Estimated by a model fitted to DFT

* InGaSb2 (112) (P-4m2) [zincblende (110)]/MgF2 (100) (P42/mnm) stack: estimated r²SCAN+rVV10 work of separation 0.34 J/m2